All values below are estimates from a machine-learned model of what the named method would give, not calculations or measurements. Some random noise has been added.

At the surrogate r2SCAN+rVV10 level, the relaxed separation energy per unit area for HfO₂ (100) (polar orthorhombic hafnia type) coated with TiN (001), with carbon at a dose of 4.0e14 cm^-2 at the boundary (remark: this method failed a lab check: a work of adhesion's change between two substrates) is about 1.52 J/m2.
The interface segregation energy (lowest-energy interface site minus semiconductor bulk site) obtained with surrogate DFT-r2SCAN for fluorine at an interstitial site at the interface that Si (110) forms with Be (hcp) (remark: an idealized interface) is about -1.9 eV.
The table lists the surrogate DFT-r2SCAN bulk-to-interface segregation energy for a single vanadium interstitial in the interfacial region of YGa₆ (relaxed from COD 1523759)/Si (111) (remark: an idealized interface) as -1.5 eV.
With exchange and correlation described by surrogate DFT-HSE06, the E_bind for neutral pair from neutral constituents (energy cost of separating the pair) for the complex formed by a Be dopant on a Si site and an O dopant on a Ge site in zinc-blende Si0.5Ge0.5 (ordered alloy phase) is 1.6 eV.
We report the surrogate DFT-r2SCAN segregation energy (minimum dopant energy over interface sites minus its energy within the semiconductor) for one tungsten atom in an interstitial position where RuB₂ meets Ge (001) (remark: an idealized interface) as -3.13 eV.
When an overlayer of Mg (0001) on V-terminated A15-type V₃Si (001) with boron at a dose of 6.4e14 cm^-2 at the buried interface (remark: not checked against measurements) is treated with surrogate DFT-r2SCAN, the interfacial work of separation (both surfaces relaxed, impurity retained by the one that binds it more strongly) is 2.3 J/m2.
Using surrogate DFT-HSE06, we find that the pair dissociation energy (energy needed to split the neutral pair into isolated neutral defects) for ML WS₂ with an adsorbed iron atom sitting right next to an extra niobium atom on the monolayer is 3.1 eV.
Applied to the (As_O + Li_Al) complex in alpha-aluminum(III) oxide (R3̄c), surrogate DFT-HSE06 gives the pairing energy (positive means attraction) for neutral defects as 2.92 eV.
With surrogate r2SCAN+rVV10, the interfacial work of separation for bixbyite-type Sc₂O₃ (110) coated with Sb (0001), with silicon at 5.1 atoms per nm² at the boundary (remark: this method failed a lab check: a work of adhesion's change between two substrates) is 0.6 J/m2.
For La on Ge's site next to O on Ge's site in zinc-blende SiGe (F-43m, an ordered alloy), the Eb (> 0 is attractive) for neutral defects expected from surrogate DFT-HSE06 is about 3.5 eV.
In surrogate DFT-HSE06, the binding energy (positive if they attract) (between neutral defects) associated with the Cl_{i}-C_{i} associate in cubic In2O3 is about 3.0 eV.
The value we adopt for the surrogate DFT-HSE06 binding energy (positive if they attract) (between neutral defects) of a nearest-neighbor As(Si)–Ru(i) pair in Si-I is 0.1 eV.
The total complex binding energy (summed formation energies of the neutral constituents minus that of the neutral cluster) obtained with surrogate DFT-HSE06 for the vacancy-centred PIn3V cluster in diamond cubic Si (Fd-3m, no. 227) is 6.68 eV.
Result for diamond-cubic Ge (Fd-3m) containing a single nickel interstitial attached to the dopant-decorated vacancy Zn3V, surrogate DFT-HSE06 level, sequential binding energy (energy with which the preformed neutral cluster holds one further neutral interstitial): 1.70 eV.
Question: For the BBe2V cluster in silicon (remark: all defects neutral), what is the cumulative binding energy in surrogate DFT-HSE06? Answer: 3.4 eV.
Estimated cumulative binding energy for a complex of one vacancy and two Bi on adjoining lattice sites in α-Ge (remark: all defects neutral) (surrogate DFT-HSE06): 3.35 eV.
Entry for substitutional zinc on the W site and an added hydrogen atom on top of the layer on neighbouring sites in ML WS₂: surrogate DFT-HSE06 pairing energy (isolated neutral defects minus neutral pair, positive if bound) = 2.3 eV.
The predicted work of separation (relaxed, with the impurity staying on whichever surface gives the lower energy) for an interface holding titanium at 4.1 atoms per nm² between TiN (001) and B-terminated aluminium diboride-type MgB₂ (0001) (remark: not checked against measurements), using surrogate DFT-r2SCAN, is about 1.4 J/m2.
